A fitted model's guesses for materials that may not exist

Calculations on I4/mmm Pt2Si(101) on F-43m GaAs(110) with ML-r2SCAN+rVV10 (remark: this method failed a lab check) yield a work of separation per unit area of 1.48 J m-2. Calculations on Na5Al(PO4)2F2 [P-3, No. 147] (at a temperature of 300 K) with ML-DFT-r2SCAN yield a lattice thermal conductivity κ_l in the absence of isotopic disorder of 1.75 W/m-K. With ML-r2SCAN+rVV10 with HSE06 band edges, we obtain for Im-3m Li(100) on Pm-3m KMgH3(110) (remark: this method failed a lab check) an n-type SBH of 0.42 eV. Calculations on CaMg(O2)2 [C2] (at 300 K) with ML-DFT-r2SCAN yield a lattice thermal conductivity κ_l in the absence of isotopic disorder of 9.6 W/m-K.